ML-r²SCAN gives the (11-20) surface of LaBi(BO3)2 (space group P63/m) an ionization potential of 6.1 eV.
ML-r²SCAN gives tetragonal CuZn2PS(102) surface (space group #137) an ionization potential of 4.6 eV.
ML-r2SCAN+rVV10 predicts that rhombohedral Ba3LaYS6(11-20) surface (space group #167) has an ionization potential of 4.3 eV.
ML-r²SCAN predicts that the (100) surface of Na2LuAc5Te10 (space group C2/m) has an ionization potential of 5.0 eV.
ML-r²SCAN predicts that triclinic KC10SbF14(001) surface (space group #2) has an ionization potential of 6.5 eV.
ML-r²SCAN predicts that tetragonal Be3HgS4(112) surface (space group #115) has an ionization potential of 6.3 eV.
ML-r2SCAN+rVV10 predicts that monoclinic CaMnTeSe(101) surface (space group #6) has an ionization potential of 5.2 eV.
ML-GGA-PBEsol predicts that the (10-14) surface of Hf3N4 (space group R-3m) has an ionization potential of 4.4 eV.
ML-r²SCAN predicts that cubic GdTl3Bi4Se3O10(110) surface (space group #206) has an ionization potential of 4.9 eV.
ML-r²SCAN predicts that orthorhombic RbPd2F5(101) surface (space group #74) has an ionization potential of 5.3 eV.
ML-r2SCAN+rVV10 predicts that a (10-10) slab of trigonal kalsilite (KAlSiO4) has an ionization potential of 5.1 eV.
ML-r²SCAN gives orthorhombic chromyl fluoride(001) surface (space group #63) an ionization potential of 9.3 eV.